# Approximate values from a learned model for known or invented materials (not simulated directly)

Calculations on single-layer phosphorene/Ru(10$\bar{1}$0) with ML-r2SCAN+rVV10 yield an unrelaxed work of adhesion of 5.21 J/m^2. With ML-r2SCAN+rVV10, we obtain for single-layer PbI$_{2}$/AuAl$_{2}$(111) an unrelaxed work of adhesion of 0.26 J/m^2. Calculations on monolayer WSe2 on NbN(100) with ML-r2SCAN+rVV10 yield an unrelaxed work of adhesion of 0.89 J/m^2. Calculations on single-layer TiS$_{3}$/VN(100) with ML-r2SCAN+rVV10 yield an unrelaxed work of adhesion of 0.79 J/m^2. Calculations on monolayer WSSe (Se side down) on ZrSiS with ML-r2SCAN+rVV10 yield an unrelaxed work of adhesion of 0.30 J/m^2. Calculations on monolayer SnS on Ta(110) with ML-r2SCAN+rVV10 yield an unrelaxed work of adhesion of 4.64 J/m^2. Calculations on single-layer PtSe$_{2}$/Zn(0001) with ML-r2SCAN+rVV10 yield an unrelaxed work of adhesion of 0.57 J/m^2. Calculations on single-layer MoTe$_{2}$/IrTe$_{2}$ with ML-r2SCAN+rVV10 yield an unrelaxed work of adhesion of 0.35 J/m^2. Calculations on single-layer BiOI/RhTe$_{2}$ with ML-r2SCAN+rVV10 yield an unrelaxed work of adhesion of 0.24 J/m^2. Calculations on single-layer arsenene/Ag(110) with ML-r2SCAN+rVV10 yield an unrelaxed work of adhesion of 0.84 J/m^2. With ML-r2SCAN+rVV10, we obtain for single-layer MoTe$_{2}$/Zn(10$\bar{1}$0) an unrelaxed work of adhesion of 0.43 J/m^2. Calculations on single-layer ZrSe$_{3}$/NbC(100) with ML-r2SCAN+rVV10 yield an unrelaxed work of adhesion of 1.17 J/m^2. Calculations on monolayer SnS2 on Ti2CCl2 with ML-r2SCAN+rVV10 yield an unrelaxed work of adhesion of 0.23 J/m^2. With ML-r2SCAN+rVV10, we obtain for monolayer ZrS3 on Zn(0001) an unrelaxed work of adhesion of 0.42 J/m^2. With ML-r2SCAN+rVV10, we obtain for single-layer WSSe (S side down)/Rh(111) an unrelaxed work of adhesion of 1.43 J/m^2. With ML-r2SCAN+rVV10, we obtain for single-layer Bi$_{2}$Te$_{3}$/Mo(110) an unrelaxed work of adhesion of 3.06 J/m^2. Calculations on single-layer HfSe$_{2}$/CoSi$_{2}$(110) with ML-r2SCAN+rVV10 yield an unrelaxed work of adhesion of 0.56 J/m^2. With ML-r2SCAN+rVV10, we obtain for single-layer MoSSe (Se side down)/Pb(110) an unrelaxed work of adhesion of 0.42 J/m^2. Calculations on monolayer phosphorene on IrO2(110) with ML-r2SCAN+rVV10 yield an unrelaxed work of adhesion of 2.65 J/m^2. Calculations on monolayer PtS2 on CuZn(110) with ML-r2SCAN+rVV10 yield an unrelaxed work of adhesion of 0.99 J/m^2. With ML-r2SCAN+rVV10, we obtain for single-layer arsenene/Zn(10$\bar{1}$0) an unrelaxed work of adhesion of 0.41 J/m^2. Calculations on monolayer MoSSe (Se side down) on Rh(110) with ML-r2SCAN+rVV10 yield an unrelaxed work of adhesion of 1.57 J/m^2. With ML-r2SCAN+rVV10, we obtain for single-layer SnS$_{2}$/VSe$_{2}$ an unrelaxed work of adhesion of 0.24 J/m^2. With ML-r2SCAN+rVV10, we obtain for single-layer arsenene/ZrTe$_{2}$ an unrelaxed work of adhesion of 0.24 J/m^2. With ML-r2SCAN+rVV10, we obtain for single-layer ZrS$_{3}$/Ag(100) an unrelaxed work of adhesion of 0.77 J/m^2. Calculations on monolayer SnO on TaN(110) with ML-r2SCAN+rVV10 yield an unrelaxed work of adhesion of 1.92 J/m^2. Calculations on monolayer WSe2 on TiSe2 with ML-r2SCAN+rVV10 yield an unrelaxed work of adhesion of 0.29 J/m^2. Calculations on monolayer WSi2N4 on IrO2(110) with ML-r2SCAN+rVV10 yield an unrelaxed work of adhesion of 0.55 J/m^2. Calculations on single-layer PtTe$_{2}$/CuZn(110) with ML-r2SCAN+rVV10 yield an unrelaxed work of adhesion of 0.96 J/m^2. Calculations on single-layer phosphorene/Cd(0001) with ML-r2SCAN+rVV10 yield an unrelaxed work of adhesion of 0.54 J/m^2. Calculations on single-layer PtSe$_{2}$/Au(100) with ML-r2SCAN+rVV10 yield an unrelaxed work of adhesion of 0.90 J/m^2. Calculations on single-layer BiOI/Sb(0001) with ML-r2SCAN+rVV10 yield an unrelaxed work of adhesion of 0.23 J/m^2.